Estimated by a model fitted to DFT

compound	method	remark	work of separation [J m-2]
tetragonal BaO₂(110)/zinc-blende ZnTe(111)B interface	ML-r²SCAN+rVV10	-	0.49
cubic Ir(110)/tetragonal CuAlS₂(101) interface	ML-r²SCAN+rVV10	this method failed a lab check: work of separation	2.12
Cu₃Au(111)/NaF(001) (rock salt type)	ML-r²SCAN+rVV10	this method failed a lab check: a work of adhesion's change between two substrates	0.4
cubic Ar(100)/trigonal CaSb₂O₆(101̄2) interface	ML-r²SCAN+rVV10	-	0.15
tetragonal Co₂B(101)/cubic NaF(100) interface	ML-r²SCAN+rVV10	this method failed a lab check: work of separation	0.79
cubic KBr(110)/rhombohedral RbNdSe₂(101̄4) interface	ML-r²SCAN+rVV10	-	0.32
perovskite YScO₃(001)/orthorhombic perovskite NaMgF₃(001) interface	ML-r²SCAN+rVV10	-	2.02
hexagonal MoC(101̄0)/hexagonal MnAs(101̄0) interface	ML-r²SCAN+rVV10	-	2.31
hexagonal HfB₂(112̄0)/hexagonal ZrNi₃(0001) interface	ML-r²SCAN+rVV10	-	4.46
TaN(112̄0) (P6̄m2)/B₂₇-TiB(101) interface	ML-r²SCAN+rVV10	-	3.7
tetragonal Cr₅B₃(112)/rhombohedral HgIn(101̄4) interface	ML-r²SCAN+rVV10	-	2.66
Pbam Ru5Si3(110) on I4/mmm In(110)	ML-r²SCAN+rVV10	-	2.79